Output of a DFT surrogate (not simulated directly):

crystal; space group; system; functional; remark; result
Zr3Ti3N8; P-1; interstitial N; ML-DD-RSH-CAM; further charges may be stable; acceptor ionization energy (−1/0) 1.1 eV
K2Cd3Te4; Pnma; -; ML-hybrid DFT (HSE06); -; predicted VBM–CBM gap 2.1 eV